Ba<sub>3</sub>Mg<sub>2</sub>Si<sub>3</sub> [Cmcm, No. 63] by ML-r2SCAN -> estimated band gap 0.00 eV
Ca<sub>5</sub>Ga<sub>6</sub>O<sub>14</sub> [Cmc2<sub>1</sub>, No. 36] by ML-r2SCAN -> bulk modulus 104 GPa
Bi2CuMnO6 [C2/m] by ML-r²SCAN+U -> shear modulus 44.4 GPa
(010) La<sub>2</sub>PtAg<sub>2</sub> surface [Cmcm, No. 63] by ML-r2SCAN -> surface energy 0.76 J/m2
(10-14) Li<sub>3</sub>Sc<sub>3</sub>ZrS<sub>8</sub> surface [R-3m, No. 166] by ML-r2SCAN -> ionization energy 5.78 eV
C<sub>15</sub>H<sub>17</sub>NO<sub>2</sub> [Pca2<sub>1</sub>, No. 29] by ML-r2SCAN -> mean lattice thermal conductivity with one isotope of each element at 300 K by the Boltzmann equation in r2SCAN 1.41 W/(m K)
Ir(111) on Ta2Si(101) (CuAl2 structure) by ML-r²SCAN+rVV10 (remark: this method failed a lab check) -> work of separation 5.41 J/m²
amorphous As<sub>37</sub>Te<sub>28</sub>Ga<sub>17</sub>Sb<sub>11</sub>Se<sub>7</sub> by an ML model of a learned potential -> density 5.22 g/cm³
NaInSe<sub>2</sub>(10-14)/bismuth niobate (010) junction by ML-r²SCAN+rVV10 (remark: this method failed a lab check) -> work of separation 0.52 J/m²
amorphous TiO<sub>2</sub>-La<sub>2</sub>O<sub>3</sub>-ZrO<sub>2</sub> (molar ratio 52.6:17:30.4) by ML-r²SCAN+rVV10 (remark: a learned potential made the glass) -> formation energy -3.58 eV/atom
HgGaPS [R3m, No. 160], P<sub>S</sub> by an ML model of the study of a defect (r²SCAN+rVV10, against HSE06's band edges) (remark: further charges may be stable) -> defect's formation energy in mid-gap, under the growth that favours it 0.74 eV
Si<sub>2</sub>B<sub>3</sub>P<sub>4</sub>W<sub>3</sub>O<sub>21</sub> [P-1, No. 2] by ML-r²SCAN+U -> shear modulus 45.1 GPa
amorphous Ni87Ti13 oxide by ML-r2SCAN (remark: a learned potential made the glass) -> static dielectric constant 14.4
Hg0.25Cd0.5625Mg0.1875S/In0.6875Ga0.3125P on In0.5Al0.5P(001) by ML-HSE06+SOC (remark: this method failed a lab check) -> electron barrier from the first layer into the second 0.57 eV
cobalt disilicide (110)/cobalt sulfarsenide (010) junction by ML-r²SCAN+rVV10 (remark: this method failed a lab check) -> work of separation 1.89 J/m²
(111) Fe<sub>21</sub>Al<sub>2</sub>C<sub>6</sub> surface [Fm-3m, No. 225] by ML-r2SCAN -> adsorption energy of COOH by r2SCAN -1.71 eV
double perovskite Ba<sub>2</sub>ZnMoO<sub>6</sub>, K<sub>Ba</sub> by ML-r²SCAN with HSE06 band edges (remark: further charges may be stable) -> transition level above valence band (0/-1) 0.68 eV
Ni<sub>6</sub>Pt<sub>5</sub>Cu [Immm, No. 71], single Cu ↔ Pt site swap, charge: 0 by ML-r2SCAN -> energy to exchange two nearby atoms -0.03 eV
Bi<sub>2</sub>Sn<sub>2</sub>Se<sub>5</sub> [P2<sub>1</sub>/m, No. 11], Mg<sub>Bi</sub> by ML-HSE06 (remark: further charges may be stable) -> transition level above valence band (0/-1) 0.00 eV
(001) LaVO<sub>4</sub> surface [P2<sub>1</sub>/m, No. 11] by ML-r²SCAN+rVV10 -> ionization energy 7.45 eV
Sr<sub>3</sub>TiN<sub>3</sub>H [Cmcm, No. 63], V<sub>N</sub> (q = 0), N-rich by ML-r2SCAN -> defect formation energy 3.56 eV
LaSe<sub>2</sub> [P2<sub>1</sub>/c, No. 14] by ML-r²SCAN+rVV10 -> static permittivity 25.5
CaSb<sub>2</sub>O<sub>6</sub> [P-31m, No. 162] by ML-HSE06 -> electronic permittivity 3.24
La<sub>4</sub>GePTe<sub>2</sub> [P2/m, No. 10] by ML-r²SCAN+rVV10 -> plasma frequency 3.03 eV